Estimates for ideal, clean interfaces

cubic YZn(100)/CsCl-type HoHg(111) interface by ML-estimated r2SCAN+rVV10 → work of separation per unit area 2.5 J/m^2
tetragonal AgGaS2(110)/orthorhombic Ag2O3(010) interface by ML-estimated r2SCAN+rVV10 → work of separation per unit area 2.1 J/m^2